Within ML-DFT (r2SCAN), Cd3 Cl2 O2 (P21/c, No. 14) is found to have a hole mass of 1.98 m_e.